ML estimates (not calculations)

Crystal & Symmetry & Functional & CBM effective mass [mₑ] \\
\hline
H$_{17}$C$_{8}$Se$_{8}$NO$_{2}$ & P1, triclinic & ML-r2SCAN+rVV10 & 1.57 \\